Estimates, from a fitted model

For each compound: ML-estimated bandgap [eV]; ML-estimated Debye θ [K]; ML-estimated bulk modulus [gigapascals]; ML-estimated formation enthalpy [eV/atom]; ML-estimated melting point [kelvin]
TaPrO<sub>4</sub> | 4.40, 404, 156, -3.52, 2100
Ba<sub>1.724</sub>H<sub>2.447</sub>Br<sub>0.8</sub>Cl<sub>0.2</sub> | 3.15, 227, 29.0, -1.25, 1100
HgK<sub>2</sub>S<sub>2</sub> (Ibam, orthorhombic) | 2.92, 173, 22.1, -0.98, 940
RbCuBr3 | 1.73, 136, 15.2, -1.14, 710
GaAs<sub>0.73</sub>Sb<sub>0.27</sub> (F-43m, cubic) | 0.90, 317, 69, -0.34, 1200
Li<sub>1.94</sub>Na<sub>0.06</sub>S | 4.33, 560, 39.7, -1.51, 1500
La3Mn2GaS10 | 1.77, 285, 67, -1.70, 1500
CuIn<sub>0.82</sub>Ge<sub>0.18</sub>Se<sub>2</sub> | 1.07, 224, 56, -0.47, 1100
SnIn<sub>2</sub>Ag<sub>2</sub>S<sub>6</sub> | 1.71, 217, 51, -0.53, 1100
ZnTl<sub>2</sub>SiSe<sub>4</sub> | 1.80, 161, 29.0, -0.57, 1000
SnTe<sub>2</sub>S<sub>6</sub> | 1.60, 198, 23.9, -0.16, 720
In<sub>1.9</sub>Ga<sub>0.1</sub>FeS<sub>4</sub> | 1.43, 260, 55, -0.70, 1400
CuGa<sub>0.92</sub>In<sub>0.08</sub>Se<sub>2</sub> | 1.61, 259, 65, -0.57, 1300
In<sub>2</sub>Na<sub>2</sub>SiO<sub>6</sub> (Cc, monoclinic) | 3.90, 410, 87, -2.27, 1500
Pd<sub>0.6</sub>Cu<sub>0.4</sub>SnO<sub>4</sub> (C2/m, monoclinic) | 1.68, 469, 179, -1.17, 1400
ZnC<sub>2</sub>O<sub>2</sub>N<sub>2</sub> | 4.98, 328, 32.9, -0.63, 700
CsLiTiO3 | 4.21, 349, 59, -2.77, 1300
NaYb<sub>0.98</sub>Co<sub>0.02</sub>O<sub>2</sub> | 4.35, 407, 100, -3.03, 2100
VK<sub>2</sub>LiS<sub>4</sub> | 2.19, 225, 20.4, -1.27, 980
GaAs<sub>0.24</sub>Sb<sub>0.76</sub> | 0.66, 283, 60, -0.25, 1000
ZnNa<sub>6</sub>Te<sub>4</sub> | 2.76, 190, 22.2, -0.99, 1100
ZnCaSiS<sub>4</sub> | 3.96, 335, 48.8, -1.36, 1300
S<sub>0.99</sub>O<sub>0.01</sub> | 2.78, 181, 9.1, -0.02, 340
CuCrSeO | 1.25, 255, 96, -1.12, 1400